# Properties predicted by machine learning for materials that may not exist

ML-HSE06 gives the point defect P(i) in cubic ScGa3P4 [P-43m] (remark: further charges may be stable) a transition level above valence band (0/-1) of 1.29 eV.
ML-r2SCAN+U predicts that monoclinic La2CoFeO6 [P21/c] (remark: without LO-TO splitting) has a highest zone-center phonon of 661 cm-1.
ML-B3LYP predicts that orthorhombic NaInTi15O32 [Pmm2] (remark: without LO-TO splitting) has a highest zone-center phonon of 941 cm-1.
ML-r2SCAN+rVV10 predicts that tetragonal MgNb2Os2 [I4/mmm] has a bulk modulus of 194 GPa.
ML-r2SCAN predicts that a single silicon impurity atom in cubic Sn [Fd-3m] has a heat of solution from its element of 0.75 eV.
ML-RPBE predicts that the (111) surface of Fe3Sc [Pm-3m] has an adsorption energy of OH by RPBE of -1.42 eV.
ML-r2SCAN+rVV10 with HSE06 band edges predicts that P-3m1 ZrTe2(0001) deposited on F-43m InAs(110) (remark: this method failed a lab check) has an electron barrier of 0.03 eV.
ML-r2SCAN gives a Ni3Au electrode on HfSiO4 (remark: a learned potential made the glass) a unrelaxed work of separation of 0.62 J/m².
ML-r2SCAN predicts that melt-quenched amorphous 91.9ZnO-8.1Ga2O3 (mol%) (remark: a learned potential made the glass) has a static dielectric constant of 12.0.
ML-r2SCAN predicts that monoclinic Hf2U3Si2Sb4Pt5 [P21] (temperature: 300) has a mean lattice thermal conductivity with one isotope of each element at 300 K by the Boltzmann equation in r2SCAN of 3.09 W/(m K).
ML-r2SCAN gives a crystalline Nb3ZrN4 electrode on ZrO2 (remark: a learned potential made the glass; this method failed a lab check) an effective work function of 3.58 eV.
ML-r2SCAN predicts that a single silicon impurity atom in fcc Rh has a heat of solution from its element of -1.57 eV.
ML-r2SCAN gives Cu2ZnGeSe2S2 [Pmn21] a formation energy of -0.50 eV/atom.
ML-r2SCAN predicts that tetragonal Na2LiRhH4 [I4/mmm] (remark: without LO-TO splitting) has a highest zone-center phonon of 1890 cm-1.
ML-r2SCAN+rVV10 predicts that monolayer GaTe on NbSe2 has a unrelaxed work of separation of 0.26 J/m².
ML-r2SCAN gives hexagonal Hf3Ti2InB8 [P-6m2] a resistivity at 300 K of 12.3 μΩ cm.